Learned estimates of DFT results for known or invented materials (not first-principles results):

We ran ML-HSE06 + spin-orbit coupling on Si0.09375Ge0.90625/Si on GaAs(110) (remark: this method failed a lab check) and found that its E_v(first layer) - E_v(second layer) is 0.54 eV.